Estimated by a model fitted to DFT

Q: What does surrogate r2SCAN+rVV10 give for Cu₂MgSiS₄(010) covered by RuB₂(100) (remark: this method failed a lab check: work of separation)?
A: The work per unit area to separate the interface into two free surfaces is 1.31 J/m2.

Q: What does surrogate r2SCAN+rVV10 give for TiPtGe(110) covered by Ni₃S₂(10-11) (remark: this method failed a lab check: work of separation)?
A: The work per unit area to separate the interface into two free surfaces is 2.16 J/m2.

Task: estimate the surrogate r2SCAN+rVV10 result for BaMoO₄(101) covered by Bi₂O₂Se(112).
Answer: work per unit area to separate the interface into two free surfaces 0.64 J/m2

Task: estimate the surrogate r2SCAN+rVV10 result for TiRe(100) covered by V₈N(100).
Answer: work per unit area to separate the interface into two free surfaces 6.29 J/m2

Task: estimate the surrogate r2SCAN+rVV10 result for Im-3m W(110) on I4/mmm La2O2Te(103) (remark: this method failed a lab check: work of separation).
Answer: work per unit area to separate the interface into two free surfaces 1.53 J/m2

Q: What does surrogate r2SCAN+rVV10 give for In(001) covered by Co₂AlSi₂(0001)?
A: The work per unit area to separate the interface into two free surfaces is 1.7 J/m2.

Task: estimate the surrogate r2SCAN+rVV10 result for TaBO₄(110) covered by Ca₂Sn(100).
Answer: work per unit area to separate the interface into two free surfaces 1.12 J/m2

Q: What does surrogate r2SCAN+rVV10 give for Cu(100) covered by TiAl₃(101)?
A: The work per unit area to separate the interface into two free surfaces is 3.24 J/m2.

Task: estimate the surrogate r2SCAN+rVV10 result for Ti₂AlN(0001) covered by CoSn₂(101).
Answer: work per unit area to separate the interface into two free surfaces 3.66 J/m2

Task: estimate the surrogate r2SCAN+rVV10 result for LaGa₂(10-11) covered by Ru(10-11).
Answer: work per unit area to separate the interface into two free surfaces 3.31 J/m2

Task: estimate the surrogate r2SCAN+rVV10 result for Pt(110) covered by TaSi₂(10-10).
Answer: work per unit area to separate the interface into two free surfaces 5.57 J/m2

Q: What does surrogate r2SCAN+rVV10 give for I4/mmm Pt2Si(100) on Pnma TiSi(001)?
A: The work per unit area to separate the interface into two free surfaces is 2.94 J/m2.

Q: What does surrogate r2SCAN+rVV10 give for CuAlSe₂(101) covered by LuNiSb(110)?
A: The work per unit area to separate the interface into two free surfaces is 1.47 J/m2.

Task: estimate the surrogate r2SCAN+rVV10 result for LaMg(110) covered by Co₂B(211).
Answer: work per unit area to separate the interface into two free surfaces 3.31 J/m2

Q: What does surrogate r2SCAN+rVV10 give for MgCl₂(0001) covered by InN(0001)A?
A: The work per unit area to separate the interface into two free surfaces is 0.18 J/m2.

Task: estimate the surrogate r2SCAN+rVV10 result for CaI₂(0001) covered by NbPd₃(001) (remark: this method failed a lab check: work of separation).
Answer: work per unit area to separate the interface into two free surfaces 0.58 J/m2